Surrogate-model predictions

1. I-42m Ag2BaGeS4(001) on Pnma Sr3SiO(010): surrogate r²SCAN+rVV10 work of separation W_sep 1.54 J/m^2
2. Sr (001)/ZrO2 (100) (polar orthorhombic hafnia structure) interface: surrogate r²SCAN+rVV10 (remark: this method failed a lab check: a work of adhesion's change between two substrates) work of separation W_sep 1.39 J/m^2
3. Li2Se (110)/InP (100): surrogate r²SCAN+rVV10 work of separation W_sep 0.65 J/m^2
4. Cu (100)/YIr2 (111): surrogate r²SCAN+rVV10 work of separation W_sep 3.08 J/m^2
5. I41/amd YSi2(103) on Pm-3m ZrRu(110): surrogate r²SCAN+rVV10 work of separation W_sep 3.1 J/m^2
6. LuPd (110)/YZn (111): surrogate r²SCAN+rVV10 work of separation W_sep 2.23 J/m^2
7. P6/mmm ZrB2(11-20) on P-3m1 CaZn2As2(0001): surrogate r²SCAN+rVV10 (remark: this method failed a lab check: work of separation) work of separation W_sep 2.2 J/m^2
8. Cr (110)/HfO2 (100) (polar orthorhombic hafnia structure) interface: surrogate r²SCAN+rVV10 (remark: this method failed a lab check: a work of adhesion's change between two substrates) work of separation W_sep 2.21 J/m^2
9. Ti2O (01-11)/TiRu (100): surrogate r²SCAN+rVV10 work of separation W_sep 4.25 J/m^2
10. Zr5Si3 (10-10)/LaS (100): surrogate r²SCAN+rVV10 work of separation W_sep 2.06 J/m^2
11. Pnma BaCu2S2(001) on R-3m TlBiS2(10-14): surrogate r²SCAN+rVV10 work of separation W_sep 1.22 J/m^2
12. Ni3Sn4 (20-1)/Pt (100): surrogate r²SCAN+rVV10 work of separation W_sep 3.6 J/m^2
13. P63/mmc C(0001) on Cmcm Pd3S(111): surrogate r²SCAN+rVV10 work of separation W_sep 0.67 J/m^2
14. Al (111)/B-terminated ReB2 (0001) (rhenium diboride structure) interface: surrogate r²SCAN+rVV10 (remark: this method has passed no lab check, and failed one on pairs that react) work of separation W_sep 1.96 J/m^2
15. Ca3AsN (100)/KZnF3 (110): surrogate r²SCAN+rVV10 work of separation W_sep 0.68 J/m^2
16. Pm-3m ThTe(111) on P63/mmc Ti2GaC(0001): surrogate r²SCAN+rVV10 work of separation W_sep 2.73 J/m^2